Values estimated by a neural network for known or invented materials.

Ta3GeB [Cmcm]; ML-r2SCAN meta-GGA; estimated band gap: 0.00 eV
La2ZrNi5WO13 [Pmc2_1]; ML-r2SCAN meta-GGA; bulk modulus: 160 GPa
Sn5S4Se [C222]; ML-r²SCAN+rVV10; shear modulus: 18.0 GPa
amorphous B42Bi27Ge23Si8 oxide; ML-r²SCAN+rVV10 (remark: a learned potential made the glass); Young's modulus: 45.8 GPa
(103) Y4Cu2O surface [I4/mmm]; ML-r²SCAN+rVV10; work function: 3.03 eV
Fe4Co3SiB3 [Immm]; ML-r2SCAN meta-GGA; formation energy: -0.21 eV per atom
rhenium [P6_3/mmc], Al at infinite dilution; ML-r2SCAN meta-GGA; heat of solution from its element: -0.18 eV
F-43m SiC(110) on R3m InGaZnO4(11-20); ML-r²SCAN+rVV10 with HSE06 band edges; valence offset (film less substrate): 1.71 eV
Mo (110) on top of WO3 (010); ML-r²SCAN+rVV10 with HSE06 band edges; electron barrier: -0.13 eV
Zn2SnGeP4 [I-4]; ML-r2SCAN meta-GGA; electronic permittivity: 10.5
NdPtGe [Pnma]; ML-DFT (PBEsol); formation energy: -1.10 eV per atom
amorphous (SiO2)0.67(MgO)0.27(TiO2)0.06; an ML model of a learned potential; density: 2.42 g/cm³
Sr (001) on top of CaO (110); ML-r²SCAN+rVV10 (remark: this method failed a lab check); work of separation: 1.19 J/m²
LaCoFe9 [P6_3/mmc]; ML-r2SCAN meta-GGA; formation energy: 0.06 eV per atom
ZrSiSe contact to 1L-PtS2; ML-r²SCAN+rVV10 with HSE06 band edges (remark: this method failed a lab check); electron barrier: 0.79 eV
Ni70Y22Ta8 glass (at.%); ML-r2SCAN meta-GGA (remark: a learned potential made the glass); formation energy: -0.21 eV/atom
Cs3La2BiTe6 [C2/m], F(Te) defect, at the chemical potential limit most favorable to the defect; ML-r²SCAN+rVV10 with HSE06 band edges (remark: further charges may be stable); formation energy with Fermi level in mid gap: 1.23 eV
Mn2RhSi [F-43m], (110) surface; ML-r2SCAN meta-GGA; surface energy: 1.49 J/m²
K2Na2La3YS8 [R-3m]; ML-r²SCAN+rVV10; formation energy: -2.16 eV per atom
La3BiSn4O14 [R-3m]; ML-HSE06 hybrid DFT; electronic permittivity: 4.26
bilayer BaCNSeCl(H2O); ML-r²SCAN+rVV10 (remark: this method failed a lab check); work of separation: 0.518 J/m²
CaSc14Sb9 [Immm]; ML-r²SCAN+rVV10; bulk modulus: 72 GPa
TbB12 [Fm-3m]; ML-r²SCAN, quasi-harmonic to first order; mean linear thermal expansion at 300 K by r2SCAN: 4.1 10⁻⁶/K
LaRhPdSnAs [P4/nmm]; ML-r2SCAN meta-GGA; formation energy: -0.97 eV per atom